The (001) face of Cu2 O2 Se2 Si1 Zn1 [C2] was studied in ML-r2SCAN meta-GGA, where its directionally averaged tensile surface stress equals 0.00 N/m.
La2 Pd1 Rh1 [Amm2] was studied in ML-r2SCAN meta-GGA, where its λ × ρ<sub>0</sub> equals 15.1 ×10⁻¹⁶ Ω m².